At ambient conditions the ML-estimated refractive index of CsTlF4 (cesium thallium fluoride) is 1.39.